Caption: NaSi0.91Ge0.09 unit cell. ML-estimated band gap: 1.11 eV.
Correction: the ML-estimated forbidden gap of SrErAgS3 is 2.85 eV.
% KNd0.6Bi2.4P2S10: ML-estimated band gap = 1.93 electronvolts
This thesis concerns K2Mg3Si2Se8, which has an ML-estimated band-gap energy of 3.9 electronvolts.
We study Cs2SnBr0.6Cl5.4, whose ML-estimated fundamental band gap is 4.38 eV.
pretty sure the ML-estimated fundamental gap of KH9Rh2N5O12 is 3.91 eV
Typical value at room temperature, ML-estimated fundamental band gap of Cd0.04In0.93Te0.07As0.96: 0.73 eV
Table 1. Selected properties of Cd0.25Zn0.75Te. ML-estimated band gap: 1.95 eV
Here, orthorhombic Cs2Ba3(V2O7)2 [P2_12_12_1, #19] has an ML-estimated band gap of 3.02 eV.
Chapter 3 focuses on AgHo0.2Er0.8Se2, with an ML-estimated band gap of 2.09 eV.
Hi all, just a reminder that the ML-estimated forbidden gap of CaCl3 is 3.6 eV.
As for Sr1.5Ca0.5CoGe2O7, its ML-estimated band gap is 3.67 electronvolts.
ML-estimated band gap [Lu2Ru2O7] = 0.88 electronvolts
Product: AgGaTe0.5S1.5
ML-estimated band gap: 2.10 eV
Worth remembering: Cs0.1K0.9CaCl3 has an ML-estimated band gap of 7.76 eV.
The ML-estimated band gap of Tl0.128Cu1.472Cd1.25Ge0.98Se4 has a value of 1.24 electron volts.